{"formula": "junction between AlSb₀.₆₈₇₅As₀.₃₁₂₅ and In₀.₆₂₅Al₀.₃₇₅As₀.₈₇₅P₀.₁₂₅, coherently strained to (001)-oriented InP", "xc": "ML-HSE06 with spin–orbit coupling", "remark": "this method failed a lab check", "CBO (second layer relative to the first layer) [eV]": -0.51}
{"formula": "junction between AlP₀.₅₆₂₅As₀.₄₃₇₅ and Zn₀.₉₃₇₅Mg₀.₀₆₂₅S₀.₃₁₂₅Se₀.₆₈₇₅, coherently strained to (001)-oriented In₀.₁₈₇₅Ga₀.₈₁₂₅As", "xc": "ML-HSE06 with spin–orbit coupling", "remark": "this method failed a lab check", "CBO (second layer relative to the first layer) [eV]": 0.14}
{"formula": "In0.625Ga0.375As0.875Sb0.125/In0.0625Al0.625Ga0.3125As0.8125Sb0.1875 on In0.125Ga0.875As(001)", "xc": "ML-HSE06 with spin–orbit coupling", "remark": "this method failed a lab check", "CBO (second layer relative to the first layer) [eV]": 0.86}
{"formula": "AlAs0.375Sb0.625/GaAs0.1875Sb0.8125 on GaAs0.875P0.125(001)", "xc": "ML-HSE06 with spin–orbit coupling", "remark": "this method failed a lab check", "CBO (second layer relative to the first layer) [eV]": 0.24}
{"formula": "junction between AlSb and Al₀.₅Ga₀.₅As₀.₁₂₅Sb₀.₈₇₅, coherently strained to (001)-oriented InAs", "xc": "ML-HSE06 with spin–orbit coupling", "remark": "this method failed a lab check", "CBO (second layer relative to the first layer) [eV]": -0.06}
{"formula": "junction between InP₀.₀₆₂₅As₀.₉₃₇₅ and Cd₀.₆₈₇₅Hg₀.₃₁₂₅S, coherently strained to (110)-oriented InP", "xc": "ML-HSE06 with spin–orbit coupling", "remark": "this method failed a lab check", "CBO (second layer relative to the first layer) [eV]": -0.14}
{"formula": "In0.5625Ga0.4375As0.5P0.5/Cd0.1875Mg0.8125Se0.8125Te0.1875 on InP(001)", "xc": "ML-HSE06 with spin–orbit coupling", "remark": "this method failed a lab check", "CBO (second layer relative to the first layer) [eV]": 0.64}
{"formula": "Hg0.625Zn0.375S0.8125Te0.1875/Zn0.0625Cd0.625Mg0.3125S on GaAs(110)", "xc": "ML-HSE06 with spin–orbit coupling", "remark": "this method failed a lab check", "CBO (second layer relative to the first layer) [eV]": 0.83}
{"formula": "junction between GaSb₀.₆₈₇₅As₀.₃₁₂₅ and GaSb₀.₅As₀.₅, coherently strained to (001)-oriented GaP₀.₁₂₅Sb₀.₈₇₅", "xc": "ML-HSE06 with spin–orbit coupling", "remark": "this method failed a lab check", "CBO (second layer relative to the first layer) [eV]": -0.09}
{"formula": "junction between Ge and Ge₀.₀₆₂₅Si₀.₉₃₇₅, coherently strained to (001)-oriented InP", "xc": "ML-HSE06 with spin–orbit coupling", "remark": "this method failed a lab check", "CBO (second layer relative to the first layer) [eV]": -0.38}
{"formula": "junction between GaSb₀.₆₈₇₅As₀.₃₁₂₅ and AlAs, coherently strained to (001)-oriented GaAs", "xc": "ML-HSE06 with spin–orbit coupling", "remark": "this method failed a lab check", "CBO (second layer relative to the first layer) [eV]": -0.13}
{"formula": "junction between AlSb₀.₇₅P₀.₂₅ and Ge₀.₈₇₅Si₀.₁₂₅, coherently strained to (001)-oriented InP", "xc": "ML-HSE06 with spin–orbit coupling", "remark": "this method failed a lab check", "CBO (second layer relative to the first layer) [eV]": -0.46}
{"formula": "junction between In₀.₂₅Al₀.₁₈₇₅Ga₀.₅₆₂₅As and Ga₀.₈₁₂₅In₀.₁₈₇₅P, coherently strained to (001)-oriented GaAs", "xc": "ML-HSE06 with spin–orbit coupling", "remark": "this method failed a lab check", "CBO (second layer relative to the first layer) [eV]": 0.23}
{"formula": "junction between MgS and Al₀.₅Ga₀.₅As₀.₇₅P₀.₂₅, coherently strained to (001)-oriented GaAs₀.₃₇₅P₀.₆₂₅", "xc": "ML-HSE06 with spin–orbit coupling", "remark": "this method failed a lab check", "CBO (second layer relative to the first layer) [eV]": -0.19}
{"formula": "junction between GaAs and Al₀.₀₆₂₅Ga₀.₉₃₇₅As₀.₈₇₅Sb₀.₁₂₅, coherently strained to (001)-oriented InP", "xc": "ML-HSE06 with spin–orbit coupling", "remark": "this method failed a lab check", "CBO (second layer relative to the first layer) [eV]": 0.03}
{"formula": "junction between In₀.₁₈₇₅Ga₀.₈₁₂₅As₀.₂₅Sb₀.₇₅ and In₀.₀₆₂₅Al₀.₅₆₂₅Ga₀.₃₇₅As₀.₄₃₇₅Sb₀.₅₆₂₅, coherently strained to (110)-oriented InP", "xc": "ML-HSE06 with spin–orbit coupling", "remark": "this method failed a lab check", "CBO (second layer relative to the first layer) [eV]": 0.35}
{"formula": "junction between In₀.₅Al₀.₁₂₅Ga₀.₃₇₅As and InP, coherently strained to (110)-oriented InP", "xc": "ML-HSE06 with spin–orbit coupling", "remark": "this method failed a lab check", "CBO (second layer relative to the first layer) [eV]": 0.18}
{"formula": "junction between In₀.₃₁₂₅Al₀.₄₃₇₅Ga₀.₂₅As₀.₁₈₇₅P₀.₈₁₂₅ and In₀.₁₈₇₅Al₀.₅Ga₀.₃₁₂₅As, coherently strained to (110)-oriented InP", "xc": "ML-HSE06 with spin–orbit coupling", "remark": "this method failed a lab check", "CBO (second layer relative to the first layer) [eV]": -0.07}
{"formula": "junction between In₀.₈₁₂₅Ga₀.₁₈₇₅As₀.₃₇₅P₀.₆₂₅ and Al₀.₃₇₅In₀.₆₂₅P, coherently strained to (001)-oriented GaAs", "xc": "ML-HSE06 with spin–orbit coupling", "remark": "this method failed a lab check", "CBO (second layer relative to the first layer) [eV]": 0.58}
{"formula": "AlSb/Hg0.375Cd0.625S0.6875Te0.3125 on GaSb(001)", "xc": "ML-HSE06 with spin–orbit coupling", "remark": "this method failed a lab check", "CBO (second layer relative to the first layer) [eV]": -1.37}
{"formula": "junction between Ge₀.₁₅₆₂₅Si₀.₈₄₃₇₅ and Ge₀.₅Si₀.₅, coherently strained to (001)-oriented Si₀.₅Ge₀.₅", "xc": "ML-HSE06 with spin–orbit coupling", "remark": "this method failed a lab check", "CBO (second layer relative to the first layer) [eV]": 0.32}
{"formula": "junction between Ge and In₀.₁₈₇₅Al₀.₁₂₅Ga₀.₆₈₇₅P, coherently strained to (001)-oriented GaP", "xc": "ML-HSE06 with spin–orbit coupling", "remark": "this method failed a lab check", "CBO (second layer relative to the first layer) [eV]": 0.14}
{"formula": "junction between Ga₀.₆₂₅Al₀.₃₇₅As and Ge, coherently strained to (001)-oriented GaAs", "xc": "ML-HSE06 with spin–orbit coupling", "remark": "this method failed a lab check", "CBO (second layer relative to the first layer) [eV]": -0.25}
{"formula": "In0.0625Al0.875Ga0.0625As/Al0.4375Ga0.5625As0.3125P0.6875 on Ge(110)", "xc": "ML-HSE06 with spin–orbit coupling", "remark": "this method failed a lab check", "CBO (second layer relative to the first layer) [eV]": 0.05}
{"formula": "junction between Ga₀.₃₇₅Al₀.₆₂₅As and Ga₀.₃₁₂₅Al₀.₆₈₇₅As, coherently strained to (110)-oriented GaAs", "xc": "ML-HSE06 with spin–orbit coupling", "remark": "this method failed a lab check", "CBO (second layer relative to the first layer) [eV]": -0.04}
{"formula": "junction between GaP₀.₁₂₅As₀.₈₇₅ and Zn₀.₉₃₇₅Mg₀.₀₆₂₅Se₀.₂₅Te₀.₇₅, coherently strained to (110)-oriented GaAs", "xc": "ML-HSE06 with spin–orbit coupling", "remark": "this method failed a lab check", "CBO (second layer relative to the first layer) [eV]": 0.37}
{"formula": "junction between Ga₀.₃₇₅Al₀.₆₂₅Sb and In₀.₆₈₇₅Al₀.₃₁₂₅As₀.₇₅Sb₀.₂₅, coherently strained to (001)-oriented GaP", "xc": "ML-HSE06 with spin–orbit coupling", "remark": "this method failed a lab check", "CBO (second layer relative to the first layer) [eV]": -0.03}
{"formula": "junction between In₀.₃₁₂₅Ga₀.₆₈₇₅As₀.₆₈₇₅P₀.₃₁₂₅ and Ga₀.₇₅In₀.₂₅As, coherently strained to (110)-oriented Si₀.₀₆₂₅Ge₀.₉₃₇₅", "xc": "ML-HSE06 with spin–orbit coupling", "remark": "this method failed a lab check", "CBO (second layer relative to the first layer) [eV]": -0.13}
{"formula": "junction between In₀.₁₂₅Ga₀.₈₇₅As₀.₂₅Sb₀.₇₅ and Al₀.₈₇₅In₀.₁₂₅Sb, coherently strained to (001)-oriented GaSb", "xc": "ML-HSE06 with spin–orbit coupling", "remark": "this method failed a lab check", "CBO (second layer relative to the first layer) [eV]": 0.77}
{"formula": "junction between Si and AlSb₀.₃₁₂₅P₀.₆₈₇₅, coherently strained to (110)-oriented GaAs", "xc": "ML-HSE06 with spin–orbit coupling", "remark": "this method failed a lab check", "CBO (second layer relative to the first layer) [eV]": 0.27}
{"formula": "junction between Al₀.₄₃₇₅Ga₀.₅₆₂₅As₀.₃₇₅P₀.₆₂₅ and GaP, coherently strained to (001)-oriented GaAs", "xc": "ML-HSE06 with spin–orbit coupling", "remark": "this method failed a lab check", "CBO (second layer relative to the first layer) [eV]": -0.07}
{"formula": "junction between In₀.₁₈₇₅Ga₀.₈₁₂₅As₀.₀₆₂₅Sb₀.₉₃₇₅ and Ga₀.₈₁₂₅Al₀.₁₈₇₅Sb, coherently strained to (001)-oriented Si₀.₅Ge₀.₅", "xc": "ML-HSE06 with spin–orbit coupling", "remark": "this method failed a lab check", "CBO (second layer relative to the first layer) [eV]": 0.05}